Estimated by a model fitted to DFT

orthorhombic RuGa₂(001) with a CsCl-type NdCd(111) overlayer
functional: estimated r2SCAN+rVV10
remark: this method failed a lab check: work of separation
work of interfacial separation: 2.59 J/m²

fcc cobalt(111) with a tetragonal pentamolybdenum trisilicide (100) overlayer
functional: estimated r2SCAN+rVV10
work of interfacial separation: 4.54 J/m²

iridium(111)/fluorite-structured lead fluoride (110) stack
functional: estimated r2SCAN+rVV10
remark: this method failed a lab check: a work of adhesion's change between two substrates
work of separation (WoS): 0.67 J/m²

hexagonal Ta₂GaC(0001) with a cubic TiIr₃(110) overlayer
functional: estimated r2SCAN+rVV10
work of interfacial separation: 6.37 J/m²

hexagonal gallium nitride (112̄0) with an oP₁₀-CrB₄(101) overlayer
functional: estimated r2SCAN+rVV10
remark: this method failed a lab check: work of separation
work of interfacial separation: 3.15 J/m²

ferroelectric orthorhombic zirconia(100) with a tetragonal strontium peroxide (001) overlayer
functional: estimated r2SCAN+rVV10
work of interfacial separation: 1.18 J/m²

hexagonal SrIn₂P₂(0001) with a rhombohedral Ti₅Al₂C₃(0001) overlayer
functional: estimated r2SCAN+rVV10
remark: this method failed a lab check: work of separation
work of interfacial separation: 3 J/m²

tetragonal niobium arsenide (001) with an orthorhombic YGe₃(010) overlayer
functional: estimated r2SCAN+rVV10
work of interfacial separation: 4.21 J/m²

cubic gallium phosphide (110) with a cubic MgAg(100) overlayer
functional: estimated r2SCAN+rVV10
remark: this method failed a lab check: work of separation
work of interfacial separation: 1.36 J/m²

rhenium(0001)/orthorhombic perovskite-structured sodium tantalate (010) stack
functional: estimated r2SCAN+rVV10
remark: this method failed a lab check: a work of adhesion's change between two substrates
work of separation (WoS): 0.73 J/m²

Mn5Si3-type Y₅Si₃(101̄0) with a rock-salt thorium monoselenide (100) overlayer
functional: estimated r2SCAN+rVV10
work of interfacial separation: 1.64 J/m²

Fm-3m NbN(100) on P-43m Cu3TaSe4(110)
functional: estimated r2SCAN+rVV10
remark: this method failed a lab check: work of separation
work of interfacial separation: 0.91 J/m²